Rough figures, taken from calculations and perturbed at random

monoclinic HfO2 (space group P21/c), C_O substitution next to a Li_i interstitial | approximate HSE06 (remark: C_O–Li_i(+5) may not be converged) | +5/+1 level relative to the VBM 3.17 eV